Compound, Symmetry, Method, Estimated derivative of the band gap with respect to ln V [eV]
BCoCr2O6, R3, ML-r2SCAN+U, -1.6